Estimates only: a machine-learned model predicted what each named method would give, and no value below is a calculation or measurement. Some random noise has been added.

Method: ML-HSE06; property: total binding energy (energy released on assembling the neutral cluster from isolated neutral defects); structure: a cluster of four Ge substituted next to a vacancy in diamond cubic Si (Fd-3m); value: 1.56 eV.
Here the binding energy (positive if they attract) (between neutral defects) for the Ca_Ge-Ca_Ge complex in zinc-blende Si0.5Ge0.5 (F-43m, an ordered alloy) is given by ML-HSE06 as 2.27 eV.
For a system consisting of the Y–Ni complex (Y_Ge–Ni_i) in diamond-cubic germanium (Fd-3m, no. 227), the ML-HSE06 binding energy (positive if they attract) (between neutral defects) is 2.18 eV.
ML-HSE06 predicts the complex binding energy for neutral pair from neutral constituents (> 0 is attractive) for Ta_i-Au_Ge in zinc-blende Si0.5Ge0.5 (modeled as an ordered alloy) to be 1.8 eV.
Here the complex binding energy (> 0 is attractive) for neutral defects for Ba replacing Si next to Cr replacing Si in zinc-blende SiGe (an ordered alloy) is given by ML-HSE06 as about 1.0 eV.
Based on ML-HSE06, the pair binding energy (neutral defects, positive = bound) for Ru on Ge's site next to Ru on Si's site in zinc-blende SiGe (F-43m, an ordered alloy) is estimated at about 0.5 eV.
Within the ML-HSE06 approximation, the binding energy (positive if they attract) (between neutral defects) for vanadium at a substitutional site neighboring platinum in an interstitial position in elemental silicon takes the value 1.2 eV.
Method: ML-HSE06; property: attachment energy (one extra neutral interstitial joining a neutral cluster, positive if bound); structure: interstitial Al held at a vacant site bordered by three Te in substitutional positions in Ge; value: 1.68 eV.
With ML-HSE06, the full dissociation energy (cost of separating the cluster into a vacancy and individual dopants, all neutral) for a single PS3V defect in Si is 10.05 eV.
Applied to the (Ge_Si–N_Si) defect complex in elemental silicon-I, ML-HSE06 gives the binding energy E_b (neutral defects, positive means attraction) as 0.35 eV.
Using ML-HSE06, we find that the binding energy of the complex (neutral defects, energy released on pairing) for the (Ca_Ge + Y_Ge) complex in α-germanium is 2.5 eV.
For the E_bind for neutral pair from neutral constituents (isolated defects minus complex) of interstitial Ti next to interstitial Zn in diamond cubic Si (Fd-3m), ML-HSE06 yields 1.1 eV.
Using ML-HSE06, we find that the pair binding energy (> 0 is attractive) for neutral pair from neutral constituents for Au on Ge's site next to Sb on Si's site in zinc-blende SiGe (F-43m, an ordered alloy) is 1.37 eV.
